terbium cobalt germanide (Tb2Co3Ge5) [Ibam]; ML-r2SCAN meta-GGA; phonon-limited resistivity at 300 K: 59 μΩ cm
C11b Pd2Hf; ML-r2SCAN meta-GGA; phonon-limited resistivity at 300 K: 13.9 μΩ cm